Machine-learning estimates:

With ML-r2SCAN, we obtain for the (010) face of magnesium protactinium nitride Mg3PaN4 (space group P2/c, monoclinic) a surface formation energy of 0.9 J/m^2.
Calculations on the (0001) surface of ZrBe2C2 (space group P-3m1) with ML-r2SCAN yield a surface formation energy of 1.6 J/m^2.